Estimated by a model fitted to DFT

I4/mcm Ni2B(211) on Cmcm HfSi2(010) was studied in estimated r2SCAN+rVV10, where its work of separation equals 4.14 J/m^2.
Within estimated r2SCAN+rVV10, NbIr3(100) on CuSbS2(001) (remark: this method failed a lab check: work of separation) is found to have a work of separation of 2.67 J/m^2.
Within estimated r2SCAN+rVV10, Nb2C(100) on Ti3B4(001) is found to have a work of separation of 3.99 J/m^2.
ScPt3(110) on Fe2B(101) was studied in estimated r2SCAN+rVV10, where its work of separation equals 4.11 J/m^2.
Within estimated r2SCAN+rVV10, WB2(10-12) on PbZrO3(011) (remark: this method failed a lab check: work of separation) is found to have a work of separation of 1.62 J/m^2.
TiGa3(001) on Bi2TeO5(100) was studied in estimated r2SCAN+rVV10 (remark: this method failed a lab check: work of separation), where its work of separation equals 1.19 J/m^2.
Dy(0001) on Zr5Te4(110) was studied in estimated r2SCAN+rVV10, where its work of separation equals 1.77 J/m^2.
Within estimated r2SCAN+rVV10, a Tl(0001)/Bi2O3(010) stack (remark: this method failed a lab check: a work of adhesion's change between two substrates) is found to have a work of separation of 0.48 J/m^2.